# Estimates from a network trained on simulations for possibly hypothetical materials (not calculations)

Crystal; Space group; Method; Remark; Highest zone-center phonon [cm⁻¹]
monoclinic Be2PdBr6; C2/m, no. 12; ML-r2SCAN; without LO-TO splitting; 594